Machine-learning estimates, not calculations

compound & space group & system & method & remark & result \\
\hline
α-quartz SiO2 & P3221 & Ca_Si substitution paired with a vacant oxygen site & surrogate HSE06 & shallow levels aren't counted & +1/0 level below the conduction band minimum 5.69 eV \\
alpha-quartz GeO2 & P3121 & Al on Ge's site next to Si on O's site & ML-predicted HSE06 & shallow levels aren't counted & distance of the 0/-1 level below the conduction band 1.57 eV \\
wurtzite AlN & P63mc & single W atom replacing Al immediately neighbouring Si substituting for Al & ML-HSE06 & shallow levels aren't counted & distance of the -1/-2 level below the conduction band 0.1 eV \\
rutile SnO2 & - & C on O's site next to interstitial Cu & ML-estimated HSE06 & shallow levels aren't counted & 0/-1 thermodynamic level below the CBM 0.07 eV \\
monoclinic HfO2 & P21/c & Lu-on-Hf substitution paired with the V_Hf defect at nearest-neighbour distance & surrogate HSE06 & shallow levels aren't counted & energy of the -1/-3 transition below the conduction band bottom 3.51 eV \\
germanium & - & B occupying one Ge site with Au occupying one Ge site as its nearest neighbour & ML-HSE06 & shallow levels aren't counted & ε(+1/0) measured down from the conduction band edge 0.73 eV \\
4H-SiC & P63mc & Ba at a site normally held by C and Cu at an interstitial site on neighbouring sites & ML-estimated HSE06 & shallow levels aren't counted & transition level below conduction band (+2/+1) 2.42 eV \\
zinc-blende GaAs & - & substitutional Ga on the As sublattice next to Ta replacing a Ga atom & estimated HSE06 & shallow levels aren't counted & +1/0 transition level relative to the CBM (downward) 1.17 eV \\
monoclinic ZrO2 & P21/c & complex of In on the Zr site and a F interstitial & ML-HSE06 & shallow levels aren't counted & 0/-2 level below the conduction band minimum 3.52 eV \\
wurtzite GaN & - & carbon on the nitrogen site next to substitutional copper on the gallium sublattice & ML-estimated HSE06 & shallow levels aren't counted & +2/+1 transition level relative to the CBM (downward) 2.27 eV \\
Hf0.5Zr0.5O2 in hafnia's polar orthorhombic form, with Hf and Zr in alternate (001) planes & - & complex of substitutional Ca on the Zr sublattice and substitutional N on the O sublattice & estimated HSE06 & shallow levels aren't counted & +2/+1 transition level relative to the CBM (downward) 3.9 eV \\
β-Ga2O3 & - & Li_Ga-Ga_i complex & surrogate HSE06 & shallow levels aren't counted & distance of the +2/+1 level below the conduction band 3.46 eV \\
sinoite (Si2N2O) & - & vacancy of O next to interstitial Mn & ML-HSE06 & shallow levels aren't counted & transition level below conduction band (-1/-2) 0.18 eV \\